Recall: the ML-estimated formation enthalpy of SbS is -0.21 eV/atom.

SrNi2As1.86Sb0.14 datasheet
ML-estimated characteristic Debye temperature (typ.): 262 K